Estimates, from a fitted model

Each compound, then its ML-estimated bulk modulus K [GPa]
NiSbPt2, 200
AsPO, 18
Nb2AsSi, 170
Fe4Ga12Er, 110
BaCo2S4, 50
Al2Cr, 110
Ta2.85W0.15Pd2, 210
GaNb5Mg2O16, 170
NiHRu, 240
Ti3GeO8, 210
Ni3As, 180
Pb0.4Sn0.6Se, 51
Ag3PO3, 61
Fe3Al2Ge3O12, 180
Mn2Sb2Se7, 33
Ca0.8Sr0.2TeO4, 90
W3Hg2Ag2N2O15, 51
Zr3Ce10O26, 190
Mn2IrC (I-4m2), 210
KP4N7, 120
FeZr, 140
PbNb2C, 160
Co0.93Pb0.07O, 170
FeAs0.9P0.1, 130